A fitted model's guesses for real and hypothetical materials (not first-principles results)

Compound, Space group, Method, Work function [eV]
(001) RaAgGeRu2 surface, #115, ML-LDA, 1.8